Estimated by a model fitted to DFT

{"compound": "4H-SiC", "system": "O_C-Te_C complex", "method": "surrogate HSE06", "remark": "shallow levels aren't counted", "transition level above valence band (+2/0) [eV]": 2.45}